ML-DFT (r2SCAN) predicts that tetragonal intermetallic Fe2CoPt (110) (space group No. 99) has a work function φ of 4.83 eV. ML-r2SCAN+rVV10 predicts that tetragonal lanthanum iridium silicide LaIrSi (001) (space group No. 129) has a work function φ of 2.39 eV. ML-DFT (r2SCAN) predicts that triclinic Nb12V2AsN14 (10-1) (space group No. 2) has a work function φ of 3.35 eV. ML-DFT (r2SCAN) predicts that the (010) surface of Ca3ReN3 (space group Cmcm) has a work function φ of 1.96 eV. ML-r2SCAN+rVV10 predicts that orthorhombic intermetallic Ni4Pd (110) (space group No. 71) has a work function φ of 4.82 eV. ML-DFT (r2SCAN) predicts that orthorhombic intermetallic Zn2AuIn (151) (space group No. 65) has a work function φ of 4.23 eV. ML-DFT (r2SCAN) gives tetragonal intermetallic LaPr4Ga (001) (space group No. 123) a work function φ of 2.98 eV. ML-DFT (r2SCAN) gives tetragonal Sc6Zn2Ga3Re5W9 (001) (space group No. 129) a work function φ of 3.62 eV. ML-DFT (r2SCAN) gives hexagonal strontium magnesium tin silicide Sr3Mg6Sn2Si3 (10-12) (space group No. 176) a work function φ of 2.88 eV. ML-DFT (r2SCAN) gives the (11-20) surface of RbZnBi (space group P63/mmc) a work function φ of 3.36 eV. ML-DFT (r2SCAN) gives rhombohedral calcium zirconium antimonide CaZrSb2 (10-17) (space group No. 166) a work function φ of 3.72 eV. ML-r2SCAN+rVV10 predicts that hexagonal yttrium boride YB2 (11-24) (space group No. 191) has a work function φ of 3.02 eV. ML-DFT (r2SCAN) gives the (112) surface of Zr6Co2Au (space group Immm) a work function φ of 3.71 eV. ML-DFT-PBEsol predicts that cubic intermetallic Ru2ZnBi (311) (space group No. 225) has a work function φ of 4.29 eV. ML-DFT (r2SCAN) gives hexagonal Nb9B2N8 (21-32) (space group No. 187) a work function φ of 3.92 eV. ML-DFT (r2SCAN) predicts that trigonal intermetallic FeIr2 (0001) (space group No. 164) has a work function φ of 5.29 eV.